# Learned estimates of DFT results for materials that may not exist

ScPt on β-Ga2O3(001) by ML-r2SCAN -> interface energy per unit area -2.64 J/m²
TiIr$_{3}$/SiGe(110) by ML-r2SCAN -> interface energy per unit area 0.13 J/m²
Ga/InP(001) by ML-r2SCAN -> interface energy per unit area 0.39 J/m²
MnSi on diamond(110) by ML-r2SCAN -> interface energy per unit area 4.50 J/m²
Sc$_{3}$CoC$_{4}$/GaSb(110) by ML-r2SCAN -> interface energy per unit area 0.18 J/m²
Pt$_{2}$Ga$_{3}$/Ga$_{2}$AsSb(110) by ML-r2SCAN -> interface energy per unit area 0.63 J/m²
Ni/AlGaAs$_{2}$(110) by ML-r2SCAN -> interface energy per unit area 0.79 J/m²
VRh on GaSb(001) by ML-r2SCAN -> interface energy per unit area 0.36 J/m²
Rh$_{2}$Sn/3C-SiC(110) by ML-r2SCAN -> interface energy per unit area 1.26 J/m²
Zr$_{2}$Cu/AlGaAs$_{2}$(110) by ML-r2SCAN -> interface energy per unit area -0.52 J/m²
YZn/3C-SiC(001) by ML-r2SCAN -> interface energy per unit area 1.42 J/m²
LaCu$_{2}$/GaSb(001) by ML-r2SCAN -> interface energy per unit area -1.11 J/m²
Zr$_{2}$Ni/InAlAs$_{2}$(001) by ML-r2SCAN -> interface energy per unit area -0.39 J/m²
PtTe2 on InGaP2(001) by ML-r2SCAN -> interface energy per unit area 0.53 J/m²
TiIr$_{3}$/ZnO(0001) by ML-r2SCAN -> interface energy per unit area 0.00 J/m²
Ni/O-terminated diamond(111) by ML-r2SCAN -> interface energy per unit area -2.07 J/m²
VIr$_{3}$/CdZnTe$_{2}$(110) by ML-r2SCAN -> interface energy per unit area 1.48 J/m²
CrCo$_{2}$Ga/4H-SiC(000$\bar{1}$) by ML-r2SCAN -> interface energy per unit area 2.22 J/m²
WSi2 on In2AsP(110) by ML-r2SCAN -> interface energy per unit area 1.87 J/m²
Ta$_{3}$Sn/diamond(001) by ML-r2SCAN -> interface energy per unit area 3.62 J/m²
Pt$_{3}$In/O-terminated diamond(110) by ML-r2SCAN -> interface energy per unit area 2.42 J/m²
PtSi/diamond(110) by ML-r2SCAN -> interface energy per unit area 3.90 J/m²
LaNi$_{3}$/InGaP$_{2}$(001) by ML-r2SCAN -> interface energy per unit area -1.59 J/m²
TaIr3 on BP(110) by ML-r2SCAN -> interface energy per unit area 2.02 J/m²
YTe/AlN(0001) by ML-r2SCAN -> interface energy per unit area 1.30 J/m²
NiB/F-terminated diamond(110) by ML-r2SCAN -> interface energy per unit area -2.91 J/m²
AuGa/Si(001), with interfacial P by ML-r2SCAN -> interface energy per unit area 0.64 J/m²
Pd$_{2}$As/CdS(10$\bar{1}$0) by ML-r2SCAN -> interface energy per unit area 0.74 J/m²
VCoSi/α-Ga$_{2}$O$_{3}$(0001) by ML-r2SCAN -> interface energy per unit area 0.62 J/m²
Zr$_{3}$In/InGaAs$_{2}$(110) by ML-r2SCAN -> interface energy per unit area -0.42 J/m²
TiN on Si(111) by ML-r2SCAN -> interface energy per unit area 1.79 J/m²
NbIr3 on InAs(110) by ML-r2SCAN -> interface energy per unit area 1.36 J/m²